At the ML-DFT (r2SCAN) level, Cu1 Ga1 S3 Zn1 (Cm) shows a refractive index anisotropy (Δn) of 0.050.
At the ML-hybrid DFT (HSE06) level, Ga2 S3 (P6₁) shows a refractive index anisotropy (Δn) of 0.033.
At the ML-hybrid DFT (HSE06) level, Bi2 Cs1 O6 V1 (P1̄) shows a refractive index anisotropy (Δn) of 0.124.
According to ML-hybrid DFT (HSE06), Lu1 Nb2 O6 (P1̄) has a refractive index anisotropy (Δn) of 0.570.
According to ML-DFT (r2SCAN), Bi1 Ni2 Sb1 Y2 (I4̄2d) has a refractive index anisotropy (Δn) of 0.008.
At the ML-r²SCAN+U and HSE06 level, Ca4 O9 V2 (P1̄) shows a refractive index anisotropy (Δn) of 0.040.
According to ML-DFT (r2SCAN), B2 Fe1 Ga6 O24 Rh3 Tl4 (P1) has a refractive index anisotropy (Δn) of 0.127.
At the ML-hybrid DFT (HSE06) level, Al1 O6 Ru3 (Cmc2₁) shows a refractive index anisotropy (Δn) of 0.552.
At the ML-r²SCAN and r²SCAN+rVV10 level, As2 Ca2 Cu2 O1 (I4/mmm) shows a refractive index anisotropy (Δn) of 0.640.
At the ML-DFT (r2SCAN) level, LaAl(YO3)2 (R-3) shows a refractive index anisotropy (Δn) of 0.063.
At the ML-DFT (r2SCAN) level, RuSe2 (Pa-3) shows a refractive index anisotropy (Δn) of 0.000.
According to ML-DFT (r2SCAN), BaMoO4 (Pnma) has a refractive index anisotropy (Δn) of 0.029.
According to ML-DFT (r2SCAN), ErTaO4 (P21/c) has a refractive index anisotropy (Δn) of 0.088.
According to ML-hybrid DFT (HSE06), Fe1 P2 Sr2 (P1̄) has a refractive index anisotropy (Δn) of 0.461.
At the ML-DFT (r2SCAN) level, Ca2 N2 Sr1 (Cmm2) shows a refractive index anisotropy (Δn) of 0.102.
According to ML-r²SCAN+U and HSE06, F1 O1 V1 (Ama2) has a refractive index anisotropy (Δn) of 0.153.
According to ML-DFT (r2SCAN), ordered Hf₀.₅Zr₀.₅NbGaO₆ (P4₂nm) has a refractive index anisotropy (Δn) of 0.121.
According to ML-hybrid DFT (HSE06), H4 Ir1 Li3 (Cmcm) has a refractive index anisotropy (Δn) of 1.248.
At the ML-DFT (r2SCAN) level, CaSO4 (Pnma) shows a refractive index anisotropy (Δn) of 0.027.
According to ML-hybrid DFT (HSE06), BaLa2O4 (Fd-3m) has a refractive index anisotropy (Δn) of 0.000.
According to ML-hybrid DFT (HSE06), Mn2ZrGe4O12 (P4/nbm) has a refractive index anisotropy (Δn) of 0.011.
According to ML-r²SCAN and r²SCAN+rVV10, Cl5 Cs2 F1 Si1 (I4mm) has a refractive index anisotropy (Δn) of 0.018.
According to ML-hybrid DFT (HSE06), Be1 Cr2 Mo9 O23 Te1 (Cmmm) has a refractive index anisotropy (Δn) of 0.298.
At the ML-r²SCAN and r²SCAN+rVV10 level, K1 Pr1 S2 (R3̄m) shows a refractive index anisotropy (Δn) of 0.284.